Estimates, from a fitted model

Columns: ML-estimated fundamental gap [eV]; ML-estimated volume per atom [Å³]
Zn2GdInTe5 1.25 30.1
La0.98Ce0.02P3O9 7.99 13.75
SrPdI4O12 1.91 15.88
RbAl0.02Ga0.98Cl4 5.90 30.7
Ga3AgSb2S2 0.89 24.5
GaSb0.1As0.9 1.13 23.2
Sr3Bi4Se9 0.61 29.1
Li0.5Na0.5Br 6.96 24.1
BaKI3 4.83 44.9
C2/c Ba2Fe0.1Cu4.9F14 3.49 13.09
Sn2BiO2Cl3 2.49 23.0
Sm1.88Bi0.12Ir2O7 0.21 12.43
LiGa2CuSe4 2.14 22.3
Si0.98Sn0.02Se2 1.81 28.4
Mg2CdS3 3.86 23.1
InSiS2.3Se0.7 2.27 23.4
Sr3Te4 1.28 35.7
P21/c Cs4Hg0.98HPd0.02Se4O0.5 1.56 35.3
Ce3Cu0.567Ag0.243SnS7 1.92 23.2
Rb2Ca3SeCl12 3.82 28.6
Sb2SO2 2.45 18.80
K6Zn7Si3Te15Se 1.80 31.7
LiIn0.9Al0.1Se2 2.75 25.4
I-4 Cu2.03Zn1.04Ge0.66Si0.2945Sn0.0155Se4 1.48 21.6
In0.45Cd0.55As0.44Te0.56 0.73 30.8
YbMg1.8Cd0.2Bi2 0.19 29.5
P3121 EuAg2SiS4 2.29 21.9
Pmn21 Na2SiCdO4 4.30 13.39
La0.22Ti1.78O2.28N0.66 0.35 10.78
In2FeS3.8Se0.2 1.39 22.2
ZnGe0.6Si0.4P2 1.99 19.62
CuIn0.93Zn0.07Te2 1.02 29.3